# Neural-network predictions (not simulated directly)

Calculations on LiTi3N4 (Cmmm) with ML-r2SCAN, quasi-harmonic to first order yield an average linear CTE at 300 K (r2SCAN) of 9.6 ×10⁻⁶ K⁻¹.

With ML-r2SCAN, quasi-harmonic to first order, we obtain for TbNi6Si4 (P-6m2) an average linear CTE at 300 K (r2SCAN) of 10.4 ×10⁻⁶ K⁻¹.

Calculations on Zr₂Fe₂Cu₉Si₃ (Pmmm) with ML-r2SCAN, quasi-harmonic to first order yield an average linear CTE at 300 K (r2SCAN) of 12.1 ×10⁻⁶ K⁻¹.

Calculations on LaFeGa₃ (I4mm) with ML-DFT-r2SCAN yield an average linear thermal expansion coefficient at 300 K of 13.9 ×10⁻⁶ K⁻¹.

With ML-r2SCAN, quasi-harmonic to first order, we obtain for Li₃Mg₄Al₂ (P-3m1) an average linear CTE at 300 K (r2SCAN) of 24.5 ×10⁻⁶ K⁻¹.

Calculations on AgSb₂O₆ (Imma) with ML-r2SCAN, quasi-harmonic to first order yield an average linear CTE at 300 K (r2SCAN) of 5.2 ×10⁻⁶ K⁻¹.

With ML-DFT-r2SCAN, we obtain for CuFeCoTe (F-43m) an average linear thermal expansion coefficient at 300 K of 19.0 ×10⁻⁶ K⁻¹.

With ML-r2SCAN+rVV10, we obtain for Ca₂ZnAsP (P2₁/m) an average linear thermal expansion coefficient at 300 K of 13.4 ×10⁻⁶ K⁻¹.

With ML-r2SCAN, quasi-harmonic to first order, we obtain for TiVAlN (P6₃mc) an average linear CTE at 300 K (r2SCAN) of 7.5 ×10⁻⁶ K⁻¹.

Calculations on KBaSr₂Ga₄SbO₁₂ (I4mm) with ML-r2SCAN, quasi-harmonic to first order yield an average linear CTE at 300 K (r2SCAN) of 10.0 ×10⁻⁶ K⁻¹.

With ML-DFT-r2SCAN, we obtain for Ba₄PN (P2/m) an average linear thermal expansion coefficient at 300 K of 16.1 ×10⁻⁶ K⁻¹.

Calculations on Ir₄Mg₉ (P4₂/mnm) with ML-r2SCAN, quasi-harmonic to first order yield an average linear CTE at 300 K (r2SCAN) of 10.9 ×10⁻⁶ K⁻¹.